Machine-learning estimates, not calculations

| crystal | case | functional | binding energy (positive if they attract) (Cl_i(+1) + H_i(+1) → Cl_i–H_i(+2)) [eV] |
|---|---|---|---|
| bixbyite In2O3 | extra, interstitial H atom beside a Cl_i interstitial | ML-HSE06 | -0.1 |